KSrBi (space group Pnma) by ML-r2SCAN shifted to the HSE06 gap+SOC => refractive index at 589 nm for light polarized along c 3.49